Estimates for ideal, clean interfaces

ML-predicted r2SCAN+rVV10 predicts that a film of P6/mmm LaCu$_2$(10$\bar{1}$1) on P$\bar{1}$ HfZrO$_4$(101) [baddeleyite (-101)] (remark: this method failed a lab check: work of separation) has a work of interfacial separation of 1.74 J/m2.
ML-predicted r2SCAN+rVV10 predicts that a film of Cmcm TaB(010) on Cmcm Nb$_2$B$_3$(111) has a work of interfacial separation of 4.62 J/m2.
ML-predicted r2SCAN+rVV10 predicts that a film of P4$_2$/mnm ZnF$_2$(110) on F$\bar{4}$3m ZnTe(110) has a work of interfacial separation of 0.31 J/m2.
ML-predicted r2SCAN+rVV10 gives Ru(0001) bonded to ZrSi(210) (remark: this method has passed no lab check, and failed one on pairs that react) a work of separation (WoS) of 4.05 J/m2.
ML-predicted r2SCAN+rVV10 predicts that Fddd InOF(101) on C2/m SrBi2O4(100) has a work of interfacial separation of 0.49 J/m2.
ML-predicted r2SCAN+rVV10 predicts that a film of R$\bar{3}$m PtCoO$_2$(0001) on I4/mmm Rb$_2$HgO$_2$(001) (remark: this method failed a lab check: work of separation) has a work of interfacial separation of 0.96 J/m2.
ML-predicted r2SCAN+rVV10 gives Ccce AuSn4(010) on R-3m AgScO2(01-12) (remark: this method failed a lab check: work of separation) a work of interfacial separation of 0.73 J/m2.
ML-predicted r2SCAN+rVV10 predicts that Pt(111) bonded to Si-terminated CoSi(111) (remark: this method has passed no lab check, and failed one on pairs that react) has a work of separation (WoS) of 3.99 J/m2.
ML-predicted r2SCAN+rVV10 gives a film of P6$_3$/mmc Ti$_3$SiC$_2$(0001) on Pm$\bar{3}$m ScPt(111) a work of interfacial separation of 3.72 J/m2.
ML-predicted r2SCAN+rVV10 gives a film of R$\bar{3}$m PdCoO$_2$(0001) on Fm$\bar{3}$m ScB$_{12}$(110) a work of interfacial separation of 4.86 J/m2.
ML-predicted r2SCAN+rVV10 predicts that a film of Pm$\bar{3}$m LaPd$_3$(111) on Fm$\bar{3}$m Co$_2$FeAl(111) has a work of interfacial separation of 3.03 J/m2.
ML-predicted r2SCAN+rVV10 gives C2/c Cu6Sn5(001)/P4/mmm potassium tetrachloroplatinate (201) (remark: this method failed a lab check: work of separation) a work of interfacial separation of 0.39 J/m2.
ML-predicted r2SCAN+rVV10 predicts that a film of Pm$\bar{3}$m SmRh(111) on F$\bar{4}$3m GaSb(111)A (remark: this method failed a lab check: work of separation) has a work of interfacial separation of 2.32 J/m2.
ML-predicted r2SCAN+rVV10 predicts that a film of Fddd TiGe$_2$(010) on P6$_3$/mmc Tc(0001) has a work of interfacial separation of 3.3 J/m2.
ML-predicted r2SCAN+rVV10 predicts that a film of P$\bar{4}$m2 AlGaAs$_2$(001) [zincblende (100)] on Pnma SrHfO$_3$(101) has a work of interfacial separation of 1.2 J/m2.
ML-predicted r2SCAN+rVV10 gives a film of Fm$\bar{3}$m Co$_2$FeAl(100) on I4/mmm Sr$_3$Ti$_2$O$_7$(001) (remark: this method failed a lab check: work of separation) a work of interfacial separation of 0.86 J/m2.
ML-predicted r2SCAN+rVV10 predicts that I4/mcm Zr2Ni(211) on Im-3m Nb(100) has a work of interfacial separation of 3.81 J/m2.
ML-predicted r2SCAN+rVV10 predicts that a film of Cmcm NiB(010) on Pca2$_1$ PtGeSe(010) (remark: this method failed a lab check: work of separation) has a work of interfacial separation of 1.38 J/m2.
ML-predicted r2SCAN+rVV10 gives P63/mmc Cd(0001) on R-3m TlBiS2(10-14) (remark: this method failed a lab check: work of separation) a work of interfacial separation of 0.59 J/m2.
ML-predicted r2SCAN+rVV10 predicts that a film of I$\bar{4}$2d CuPN$_2$(101) on R$\bar{3}$m CuInO$_2$(01$\bar{1}$2) has a work of interfacial separation of 1.12 J/m2.
ML-predicted r2SCAN+rVV10 gives Pbcn W2C(010) on Fm-3m VH2(110) a work of interfacial separation of 4.17 J/m2.
ML-predicted r2SCAN+rVV10 gives a film of Fd$\bar{3}$m ZrMo$_2$(100) on Fm$\bar{3}$m PaAs(100) a work of interfacial separation of 3.06 J/m2.
ML-predicted r2SCAN+rVV10 gives a film of P6$_3$/mmc Zn(0001) on I4$_1$/amd YSi$_2$(103) a work of interfacial separation of 1.17 J/m2.
ML-predicted r2SCAN+rVV10 gives a film of Fm$\bar{3}$m ThN(111) on P6$_3$/mmc Ti$_2$InN(10$\bar{1}$0) a work of interfacial separation of 2.02 J/m2.
ML-predicted r2SCAN+rVV10 predicts that a film of Pm$\bar{3}$m VIr$_3$(100) on Fm$\bar{3}$m Pt(111) has a work of interfacial separation of 5.72 J/m2.
ML-predicted r2SCAN+rVV10 predicts that a film of Im$\bar{3}$m Cs(100) on Pm$\bar{3}$m HoMg(100) has a work of interfacial separation of 0.57 J/m2.
ML-predicted r2SCAN+rVV10 predicts that I41/amd BaCu2O2(001) on Cmcm Sr3Sn2O7(100) has a work of interfacial separation of 1.79 J/m2.
ML-predicted r2SCAN+rVV10 predicts that a film of Fm$\bar{3}$m Rb$_2$S(110) on I$\bar{4}$2d CuInS$_2$(110) has a work of interfacial separation of 0.88 J/m2.
ML-predicted r2SCAN+rVV10 gives a film of I4/mmm WSi$_2$(001) on Pm$\bar{3}$m YB$_6$(110) a work of interfacial separation of 3.03 J/m2.
ML-predicted r2SCAN+rVV10 gives a film of P$\bar{6}$m2 InSe(0001) on I4/mmm Sr$_4$P$_2$O(001) a work of interfacial separation of 0.45 J/m2.
ML-predicted r2SCAN+rVV10 gives Fm-3m HfN(100) on Fm-3m Cu(111) a work of interfacial separation of 2.62 J/m2.
ML-predicted r2SCAN+rVV10 predicts that a film of Fm$\bar{3}$m AgCl(100) on Fddd RuAl$_2$(001) has a work of interfacial separation of 1.19 J/m2.